Estimated by a model fitted to DFT

Crystal  Functional  Remark  Result
cubic Nb$_3$Al$_2$C(110) on top of cubic Ni(110)  ML-estimated r2SCAN+rVV10  -  work of separation (WoS) 4.53 J/m2
Fm-3m KH(110) on Fm-3m K2Se(110)  ML-estimated r2SCAN+rVV10  -  work of separation (WoS) 0.55 J/m2
Pm-3m SmRh(100) on Fm-3m BaF2(110)  ML-estimated r2SCAN+rVV10  this method failed a lab check: work of separation  work of separation (WoS) 0.92 J/m2
cubic ZrB$_{12}$(100) on top of TaN(10$\bar{1}$0) [P$\bar{6}$2m]  ML-estimated r2SCAN+rVV10  -  work of separation (WoS) 4.17 J/m2
Fm-3m Pt(110) on R-3m KPrS2(0001)  ML-estimated r2SCAN+rVV10  this method failed a lab check: work of separation  work of separation (WoS) 0.69 J/m2
cubic Ag(110) on top of cubic LuPd(111)  ML-estimated r2SCAN+rVV10  -  work of separation (WoS) 2.62 J/m2
orthorhombic ZrGe$_2$(001) on top of hexagonal Hf(10$\bar{1}$0)  ML-estimated r2SCAN+rVV10  -  work of separation (WoS) 3.24 J/m2
hexagonal Li$_3$As(10$\bar{1}$0) on top of tetragonal ZnGa$_2$S$_4$(100)  ML-estimated r2SCAN+rVV10  -  work of separation (WoS) 0.4 J/m2
rhombohedral Ni$_3$C(10$\bar{1}$4) on top of cubic TaN(100)  ML-estimated r2SCAN+rVV10  -  work of separation (WoS) 3.39 J/m2
interface between V(110) and Y-terminated YB$_2$(11$\bar{2}$1) (aluminium diboride structure)  ML-estimated r2SCAN+rVV10  this method has passed no lab check, and failed one on pairs that react  interfacial cleavage energy 2.6 J/m2
monoclinic MoO$_2$(10$\bar{1}$) on top of hexagonal AlN(11$\bar{2}$0)  ML-estimated r2SCAN+rVV10  this method failed a lab check: work of separation  work of separation (WoS) 1.91 J/m2
Fm-3m GeTe(111) on I41/amd ThSiO4(100)  ML-estimated r2SCAN+rVV10  -  work of separation (WoS) 0.48 J/m2
cubic Au(110) on top of cubic Pd(110)  ML-estimated r2SCAN+rVV10  -  work of separation (WoS) 3.07 J/m2
Fm-3m Ar(111) on R-3m Sb2Te2Se(0001)  ML-estimated r2SCAN+rVV10  -  work of separation (WoS) 0.13 J/m2
monoclinic ZrSe$_3$(001) on top of tetragonal ZrO$_2$(100)  ML-estimated r2SCAN+rVV10  -  work of separation (WoS) 0.62 J/m2
R32 Ni3S2(10-11) on P6/mmm VB2(10-11)  ML-estimated r2SCAN+rVV10  -  work of separation (WoS) 2.05 J/m2
orthorhombic WTe$_2$(001) on top of monoclinic As$_2$Te$_3$(001)  ML-estimated r2SCAN+rVV10  this method failed a lab check: work of separation  work of separation (WoS) 0.27 J/m2
hexagonal WB$_2$(0001) on top of cubic LaMg(110)  ML-estimated r2SCAN+rVV10  -  work of separation (WoS) 3.11 J/m2
rhombohedral PdCoO$_2$(01$\bar{1}$2) on top of cubic Al(110)  ML-estimated r2SCAN+rVV10  -  work of separation (WoS) 2.7 J/m2
monoclinic Ga$_4$GeO$_8$(001) on top of tetragonal SrBr$_2$(001)  ML-estimated r2SCAN+rVV10  -  work of separation (WoS) 0.65 J/m2
cubic Ir(110) on top of monoclinic SnNb$_2$O$_6$(11$\bar{1}$)  ML-estimated r2SCAN+rVV10  this method failed a lab check: work of separation  work of separation (WoS) 1.71 J/m2
P4/nmm LaSF(101) on Pnma SrHfO3(010)  ML-estimated r2SCAN+rVV10  -  work of separation (WoS) 1.32 J/m2
tetragonal AlInP$_2$(100) [zincblende (110)] on top of cubic MgAl$_2$O$_4$(110)  ML-estimated r2SCAN+rVV10  -  work of separation (WoS) 1.64 J/m2
orthorhombic InOF(101) on top of orthorhombic CaCl$_2$(100)  ML-estimated r2SCAN+rVV10  -  work of separation (WoS) 0.82 J/m2